Surrogate-model predictions

Task: estimate the estimated HSE06 result for the P_O substitutional defect directly beside a single Fe interstitial in monoclinic HfO2 in P21/c (remark: shallow levels aren't counted).
Answer: 0/-1 thermodynamic level (from VBM) 3.93 eV